strontium zinc arsenide (SrZnAs2) [Pnma], (401) facet
functional: ML-r2SCAN meta-GGA
surface energy: 0.58 J m⁻²

intermetallic Ag2ZnGa(100) slab [Pmm2]
functional: ML-r2SCAN meta-GGA
surface energy: 0.76 J m⁻²

Cs2SrZr10O22 [Cm], (22-1) surface
functional: ML-r2SCAN meta-GGA
surface energy: 0.81 J m⁻²

Re20Zn3Al7 [Cmmm], (111) surface
functional: ML-r2SCAN meta-GGA
surface energy: 2.74 J m⁻²

vanadium silicide (V4Si) [R-3], (01-12) facet
functional: ML-r2SCAN meta-GGA
surface energy: 2.61 J m⁻²

titanium tin oxide (TiSn2O6) [P42/mnm], (100) facet
functional: ML-r2SCAN meta-GGA
surface energy: 1.29 J m⁻²

Be6In3GeH3S14(10-1) slab [C2/m]
functional: ML-r²SCAN+rVV10
surface energy: 0.45 J m⁻²

sodium copper antimonide (Na2CuSb) [P63/mmc], (0001) facet
functional: ML-r²SCAN+rVV10
surface energy: 0.38 J m⁻²

lanthanum iridium boride (LaIr4B4) [P42/n], (110) facet
functional: ML-r2SCAN meta-GGA
surface energy: 1.77 J m⁻²

MgCaS2 [R3m], (11-20) surface
functional: ML-r2SCAN meta-GGA
surface energy: 0.72 J m⁻²

HfV12 [Fm-3m], (110) surface
functional: ML-r2SCAN meta-GGA
surface energy: 2.55 J m⁻²

rubidium zinc palladium oxide (Rb2ZnPd2O6) [C2/m], (113) facet
functional: ML-r²SCAN+rVV10
surface energy: 0.97 J m⁻²

strontium actinium sulfide (SrAc2S4) [I-42d], (112) facet
functional: ML-r²SCAN+rVV10
surface energy: 0.88 J m⁻²

BiPO4 [P21/c], (10-1) surface
functional: ML-r2SCAN meta-GGA
surface energy: 0.49 J m⁻²

CrPSe4(101) slab [I41/acd]
functional: ML-r²SCAN+rVV10
surface energy: 0.36 J m⁻²

ordered AlAs0.25P0.75(101) slab [I-42m]
functional: ML-r2SCAN meta-GGA
surface energy: 1.27 J m⁻²

Ca2RuTaO6 [Cc], (11-1) surface
functional: ML-DFT (PBEsol)
surface energy: 1.38 J m⁻²

Cu2O(PO4) [Pnma], (101) facet
functional: ML-r2SCAN meta-GGA
surface energy: 0.61 J m⁻²

Sn5P12Se5(001) slab [Pm]
functional: ML-r²SCAN+rVV10
surface energy: 0.19 J m⁻²

Y2BiAs [P63/mmc], (10-14) surface
functional: ML-r2SCAN meta-GGA
surface energy: 0.89 J m⁻²

potassium platinum germanide (K2PtGe) [Cmcm], (110) facet
functional: ML-r²SCAN+rVV10
surface energy: 0.34 J m⁻²

NaNd3GeTe3(110) slab [Pm-3m]
functional: ML-r²SCAN+rVV10
surface energy: 0.75 J m⁻²

ZnSbF5(010) slab [P21/c]
functional: ML-r²SCAN+rVV10
surface energy: 0.34 J m⁻²

intermetallic Li2PmTl(100) slab [Fm-3m]
functional: ML-r²SCAN+rVV10
surface energy: 1.05 J m⁻²

vanadium sulfide (VS) [I41md], (100) facet
functional: ML-r2SCAN meta-GGA
surface energy: 1.21 J m⁻²

CuIn2O2(PO4) [C2/c], (021) facet
functional: ML-r2SCAN meta-GGA
surface energy: 0.73 J m⁻²

intermetallic V3Mo3Ru(301) slab [P21/m]
functional: ML-r2SCAN meta-GGA
surface energy: 3.17 J m⁻²

Ti3Rh [P63/mmc], (0001) surface
functional: ML-r²SCAN+rVV10
surface energy: 2.27 J m⁻²

intermetallic VFe3Be2(010) slab [C2/m]
functional: ML-r2SCAN meta-GGA
surface energy: 2.57 J m⁻²

sodium magnesium arsenide (NaMg4As3) [P4/mmm], (111) facet
functional: ML-r2SCAN meta-GGA
surface energy: 0.47 J m⁻²

Ba4SiGe3Se3S9(100) slab [P21/c]
functional: ML-r²SCAN+rVV10
surface energy: 0.44 J m⁻²

intermetallic HoFeSn(201) slab [Pnma]
functional: ML-r2SCAN meta-GGA
surface energy: 1.28 J m⁻²